1. A-type Dy₂O₃, Dy-site Fe: ML-r²SCAN with HSE06 band edges (remark: further charges may be stable; 4f levels left out) charge-state transition level (0/1-) referenced to the VBM 2.91 eV
2. Rb2Sn2S3 in I213, F on S's site: ML-DD-RSH-CAM (remark: further charges may be stable) charge-state transition level (0/1-) referenced to the VBM 1.73 eV
3. SnSrS₃ in Pnma, No. 62, Sn-site Sb: ML-HSE06 (remark: further charges may be stable) charge-state transition level (0/1-) referenced to the VBM 1.16 eV
4. CaTeO₄ in Cmcm, No. 63, Ca-site Na: ML-HSE06 (remark: further charges may be stable) charge-state transition level (0/1-) referenced to the VBM 0.90 eV
5. Cu2CaSiSeS3 in Cm, S vacancy: ML-DD-RSH-CAM (remark: further charges may be stable) charge-state transition level (0/1-) referenced to the VBM 2.64 eV
6. Ca2MgWO6 in P21/c, interstitial H: ML-HSE06 (remark: further charges may be stable) charge-state transition level (0/1-) referenced to the VBM 4.68 eV
7. CdCuAgSiS₄ in I4̄, No. 82, Ag antisite on the Cd site: ML-r²SCAN with HSE06 band edges (remark: further charges may be stable) charge-state transition level (0/1-) referenced to the VBM 0.28 eV
8. TmNaS₂ in R3̄m, No. 166, vacancy on the Na sublattice: ML-r²SCAN+rVV10 with HSE06 band edges (remark: further charges may be stable; 4f levels left out) charge-state transition level (0/1-) referenced to the VBM 0.32 eV
9. ScBiO₃ in P6₃/mcm, No. 193, O-site N: ML-HSE06 (remark: further charges may be stable) charge-state transition level (0/1-) referenced to the VBM 1.01 eV
10. Bi₂TeS₂ in R3m, No. 160, Bi-site Fe: ML-r²SCAN+rVV10 with HSE06 band edges (remark: further charges may be stable) charge-state transition level (0/1-) referenced to the VBM 0.82 eV
11. SnIn₂MgN₄ in I4̄2m, No. 121, vacancy on the N sublattice: ML-HSE06 (remark: further charges may be stable) charge-state transition level (0/1-) referenced to the VBM 1.86 eV
12. scheelite-type CaSeO₄, O-site N: ML-HSE06 (remark: further charges may be stable) charge-state transition level (0/1-) referenced to the VBM 2.96 eV